Estimates, from a fitted model

# ML-estimated thermal conductivity [W/mK]
CaS3Ti: 1.00
ordered Cd2Sn0.75Ge0.25: 22.6
PdSb2Tm2: 2.41
ordered EuAl1.5In1.5Se6: 0.85
LaO: 42.8
CsFeTe2: 1.60
CRu: 73
Br3Se: 0.84
FeO6SbZn2: 5.3
Er0.1Bi0.9ClO: 0.88
Cu3P7Sn: 3.26
La4Fe(AsS5)2: 1.15
AgLiS: 1.16
BiLiSe2 (Fm-3m): 0.83
BaO3: 1.58
Ge0.16Si0.84: 38.7
Bi12CeFe4: 1.27
HgN2Si: 8.0
Cd0.3Zn0.7Al4Sb4S: 4.38
BaGa2Se6Si: 0.65
Cl10La3Na: 0.91
Na5Fe2Cl11: 1.54
NaGaSe2: 1.62
AgBiKS4Yb: 0.85